Estimates for ideal, clean interfaces

Within estimated r²SCAN+rVV10, the lanthanum bismuthide (100)/Pt$_2$Ge(10$\bar{1}$1) interface is found to have an ideal work of separation of 2.12 J m-2.
Within estimated r²SCAN+rVV10, the CuAl(10$\bar{1}$)/LiPd(0001) interface is found to have an ideal work of separation of 3.24 J m-2.